# Learned estimates of DFT results for known or invented materials (not calculations)

ML-r2SCAN run on Co₂FeN in #139 finished: imaginary part of the dielectric constant due to interband transitions at 0.5 eV = 41.0
ML-r2SCAN run on InTi₃N in #221 finished: imaginary part of the dielectric constant due to interband transitions at 0.5 eV = 55
ML-r2SCAN run on AlNi₄Sr₂Ge₃ in #115 finished: imaginary part of the dielectric constant due to interband transitions at 0.5 eV = 80
ML-r2SCAN+rVV10 run on Bi₂Al₃Sr₂ in #12 finished: imaginary part of the dielectric constant due to interband transitions at 0.5 eV = 17.6
ML-r2SCAN run on Ca2TeCu6 in P6/mmm finished: imaginary part of the dielectric constant due to interband transitions at 0.5 eV = 37.6
ML-r2SCAN run on Zn₃V₂Sc in #123 finished: imaginary part of the dielectric constant due to interband transitions at 0.5 eV = 39.4
ML-r2SCAN run on AlPd₆Y₂B in #166 finished: imaginary part of the dielectric constant due to interband transitions at 0.5 eV = 59
ML-r2SCAN run on Y4CSe2Te in P2/m finished: imaginary part of the dielectric constant due to interband transitions at 0.5 eV = 21.9
ML-r2SCAN run on Ga2P3Ir3Pd16 in P4/mmm finished: imaginary part of the dielectric constant due to interband transitions at 0.5 eV = 79
ML-r2SCAN run on Y4Pd12Ga in Im-3m finished: imaginary part of the dielectric constant due to interband transitions at 0.5 eV = 27.4
ML-r2SCAN run on Tl₂InLi₃ in #59 finished: imaginary part of the dielectric constant due to interband transitions at 0.5 eV = 65
ML-r2SCAN run on ZnMn₅Se in #5 finished: imaginary part of the dielectric constant due to interband transitions at 0.5 eV = 46
ML-r2SCAN+rVV10 run on YSnSb2 in C2221 finished: imaginary part of the dielectric constant due to interband transitions at 0.5 eV = 45.3
ML-r2SCAN run on Pt₉WTi₂ in #123 finished: imaginary part of the dielectric constant due to interband transitions at 0.5 eV = 46
ML-r2SCAN run on Ag₁₅In₂Mg₅Sb in #148 finished: imaginary part of the dielectric constant due to interband transitions at 0.5 eV = 116
ML-r2SCAN run on Ir₆Co₆Cr₈Ti₇Ta in #164 finished: imaginary part of the dielectric constant due to interband transitions at 0.5 eV = 53
ML-r2SCAN+rVV10 run on Pd₃Te₄ in #164 finished: imaginary part of the dielectric constant due to interband transitions at 0.5 eV = 97
ML-r2SCAN+rVV10 run on Ga₂La₁₃Te₁₁S₂ in #5 finished: imaginary part of the dielectric constant due to interband transitions at 0.5 eV = 37.9
ML-r2SCAN run on InSiNi₃Ag₃Ge₄ in #65 finished: imaginary part of the dielectric constant due to interband transitions at 0.5 eV = 73
ML-r2SCAN run on Pd₄MgNd in #216 finished: imaginary part of the dielectric constant due to interband transitions at 0.5 eV = 64
ML-r2SCAN run on Ca₄In₈N₃ in #12 finished: imaginary part of the dielectric constant due to interband transitions at 0.5 eV = 40.7
ML-r2SCAN run on PtNi₇Co₂Sc₄La₅ in #166 finished: imaginary part of the dielectric constant due to interband transitions at 0.5 eV = 68
ML-r2SCAN run on Sn₁₂ScY₃ in #123 finished: imaginary part of the dielectric constant due to interband transitions at 0.5 eV = 100
ML-r2SCAN run on RhPtSn₆Zn₃Ba₄ in #11 finished: imaginary part of the dielectric constant due to interband transitions at 0.5 eV = 68
ML-r2SCAN run on Ga₅AuLa in #123 finished: imaginary part of the dielectric constant due to interband transitions at 0.5 eV = 81
ML-r2SCAN run on Fe₇HfCa in #69 finished: imaginary part of the dielectric constant due to interband transitions at 0.5 eV = 67
ML-r2SCAN run on Al₄Pd₂RuCr in #166 finished: imaginary part of the dielectric constant due to interband transitions at 0.5 eV = 36.8
ML-r2SCAN run on Ir₆ZnAl₉Sc₅Ca₃ in #71 finished: imaginary part of the dielectric constant due to interband transitions at 0.5 eV = 71
ML-r2SCAN run on V₃Ta₂Mg₃La₃ in #123 finished: imaginary part of the dielectric constant due to interband transitions at 0.5 eV = 84
ML-r2SCAN run on Rh₆FeSi₅ in #65 finished: imaginary part of the dielectric constant due to interband transitions at 0.5 eV = 38.1
ML-r2SCAN run on Rh₃ScLa₂Sb₄ in #115 finished: imaginary part of the dielectric constant due to interband transitions at 0.5 eV = 37.3
ML-r2SCAN run on In₂Tl₂Sr in #139 finished: imaginary part of the dielectric constant due to interband transitions at 0.5 eV = 34.9